Estimated by a model fitted to DFT

crystal; system; method; result
sinoite (Si2N2O); Na_Si-V_N pair; ML-predicted HSE06; reaction energy gain for Na_Si(-3) + v_N(-1) → Na_Si–v_N(-4) -0.6 eV
3C-SiC; C-on-Si substitution immediately neighbouring one Fe atom in an interstitial position; ML-HSE06; binding energy (positive if they attract) (Fermi level at the conduction band's bottom) 1.17 eV